# Estimates from a network trained on simulations for known or invented materials (not simulated directly)

Within ML-r2SCAN with HSE06 band edges, Cl on O's site in SrSc2O4 (Pnma) (in the growth that favours it most) (remark: further charges may be stable) is found to have an energy of defect formation with the Fermi level at the gap centre of 0.95 eV. Within ML-r2SCAN with HSE06 band edges, Sc(La) in Ag5LaBa2S6 (C2/m) (in the growth that favours it most) (remark: further charges may be stable) is found to have an energy of defect formation with the Fermi level at the gap centre of 0.47 eV. Within ML-r2SCAN+rVV10 with HSE06 band edges, W(Sc) in Sc2Te3 (scandium(III) telluride) (Fddd) (in the growth that favours it most) (remark: further charges may be stable) is found to have an energy of defect formation with the Fermi level at the gap centre of 1.18 eV. O(F) in Y3KF10 (Fm-3m) (in the growth that favours it most) was studied in ML-r2SCAN with HSE06 band edges (remark: further charges may be stable), where its energy of defect formation with the Fermi level at the gap centre equals 0.82 eV. Within ML-r2SCAN with HSE06 band edges, Ag on Se's site in Ag2AsSe3 (P-1) (in the growth that favours it most) (remark: further charges may be stable) is found to have an energy of defect formation with the Fermi level at the gap centre of 0.95 eV. Within ML-r2SCAN+rVV10 with HSE06 band edges, F(Te) in AlHg2CsTe4 (P3_121) (in the growth that favours it most) (remark: further charges may be stable) is found to have an energy of defect formation with the Fermi level at the gap centre of 1.58 eV. Cd(C) in C (carbon) (Fd-3m) was studied in an ML model of the study of a defect (r2SCAN, against HSE06's band edges) (remark: further charges may be stable), where its formation energy of the defect with the Fermi level at mid-gap, under growth conditions that favour it equals 8.67 eV. In on Cd's site in Cu2CdSiSeS3 (Cm) (in the growth that favours it most) was studied in ML-r2SCAN with HSE06 band edges (remark: further charges may be stable), where its energy of defect formation with the Fermi level at the gap centre equals 0.51 eV. Within ML-r2SCAN with HSE06 band edges, interstitial Y in BaYZn3GaO7 (P63mc) (in the growth that favours it most) (remark: further charges may be stable) is found to have an energy of defect formation with the Fermi level at the gap centre of 2.22 eV. Within ML-r2SCAN with HSE06 band edges, F(Se) in kesterite copper magnesium tin selenide (in the growth that favours it most) (remark: further charges may be stable) is found to have an energy of defect formation with the Fermi level at the gap centre of 1.78 eV. Sn on Y's site in Y3ScO6 (R-3) (in the growth that favours it most) was studied in ML-r2SCAN with HSE06 band edges (remark: further charges may be stable), where its energy of defect formation with the Fermi level at the gap centre equals 0.45 eV. Within ML-r2SCAN with HSE06 band edges, O(As) in skutterudite iridium triarsenide (in the growth that favours it most) (remark: further charges may be stable) is found to have an energy of defect formation with the Fermi level at the gap centre of 2.06 eV. Si on Al's site in Ga2AlN3 (Imm2) (in the growth that favours it most) was studied in ML-r2SCAN with HSE06 band edges (remark: further charges may be stable), where its energy of defect formation with the Fermi level at the gap centre equals -0.58 eV. Interstitial H in CaTm2Bi2Te4S3 (C2/c) was studied in an ML model of the study of a defect (r2SCAN, against HSE06's band edges) (remark: further charges may be stable), where its formation energy of the defect with the Fermi level at mid-gap, under growth conditions that favour it equals 1.48 eV. V(P) in IrP3 (iridium triphosphide) (Im-3) (in the growth that favours it most) was studied in ML-r2SCAN with HSE06 band edges (remark: further charges may be stable), where its energy of defect formation with the Fermi level at the gap centre equals 2.92 eV. Within an ML model of the study of a defect (r2SCAN, against HSE06's band edges, with one trapped carrier's self-interaction removed), Pt(Si) in sinoite (disilicon dinitride oxide) (remark: further charges may be stable) is found to have a formation energy of the defect with the Fermi level at mid-gap, under growth conditions that favour it of 6.83 eV. Within an ML model of the study of a defect (r2SCAN, against HSE06's band edges), Ni on Cu's site in Na3Cu3Sb2 (R-3m) (remark: further charges may be stable) is found to have a formation energy of the defect with the Fermi level at mid-gap, under growth conditions that favour it of 0.80 eV. Within an ML model of the study of a defect (r2SCAN, against HSE06's band edges), a vanadium substitutional on silicon in CdBeSi2As4 (I-4) (remark: further charges may be stable) is found to have a formation energy of the defect with the Fermi level at mid-gap, under growth conditions that favour it of 1.06 eV. Within ML-r2SCAN+rVV10 with HSE06 band edges, V(Al) in AlSe (aluminum monoselenide) (P6_3/mmc) (in the growth that favours it most) (remark: further charges may be stable) is found to have an energy of defect formation with the Fermi level at the gap centre of 1.83 eV. Within ML-r2SCAN with HSE06 band edges, V(Se) in Li2TmTbSe4 (Cmm2) (in the growth that favours it most) (remark: further charges may be stable) is found to have an energy of defect formation with the Fermi level at the gap centre of 0.39 eV. Na(i) in Bi2O5Te (C2/c) was studied in an ML model of the study of a defect (r2SCAN, against HSE06's band edges) (remark: further charges may be stable), where its formation energy of the defect with the Fermi level at mid-gap, under growth conditions that favour it equals 1.13 eV. Within ML-r2SCAN with HSE06 band edges, Cl(S) in Rh2BaGe4S6 (Pbca) (in the growth that favours it most) (remark: further charges may be stable) is found to have an energy of defect formation with the Fermi level at the gap centre of 0.81 eV. Within ML-r2SCAN+rVV10 with HSE06 band edges, V(Cl) in K2PtCl6 (potassium hexachloroplatinate) (P6_3/mmc) (in the growth that favours it most) (remark: further charges may be stable) is found to have an energy of defect formation with the Fermi level at the gap centre of 0.96 eV. Within ML-r2SCAN with HSE06 band edges, Cl(O) in PrLiO2 (P2_1/c) (in the growth that favours it most) (remark: further charges may be stable) is found to have an energy of defect formation with the Fermi level at the gap centre of 0.36 eV.